Q: What does ML-DFT (r2SCAN) give for the SeCo2(0001) surface in P6_3/mmc, hexagonal?
A: The work function is 4.93 eV.

Task: estimate the ML-DFT (r2SCAN) result for the (001) surface of Ca2Co in I4/mmm.
Answer: work function 2.81 eV

Q: What does ML-DFT (r2SCAN) give for the CrFe3Si4(100) surface in Immm, orthorhombic?
A: The work function is 4.64 eV.

Q: What does ML-DFT (r2SCAN) give for the Pt3ZnB(10-17) surface in R-3m, rhombohedral?
A: The work function is 5.09 eV.